Estimated by a model fitted to DFT

Within ML-estimated r2SCAN+rVV10, CuAlSe2 (103) [I-42d] grown on AgGaS2 (103) [I-42d] is found to have a work per unit area to separate the interface into two free surfaces of 1.73 J m⁻².
Within ML-estimated r2SCAN+rVV10, Ga (010) in contact with LiF (001) (remark: this method failed a lab check: a work of adhesion's change between two substrates) is found to have a reversible work per unit area to separate the interface into two free surfaces of 0.23 J m⁻².
NbAs (001) [I4_1md] grown on RbDyO2 (0001) [R-3m] was studied in ML-estimated r2SCAN+rVV10 (remark: this method failed a lab check: work of separation), where its work per unit area to separate the interface into two free surfaces equals 0.32 J m⁻².
Within ML-estimated r2SCAN+rVV10, BaTiO3 (110) [P4mm] grown on PbTiO3 (110) [Pm-3m] is found to have a work per unit area to separate the interface into two free surfaces of 2.83 J m⁻².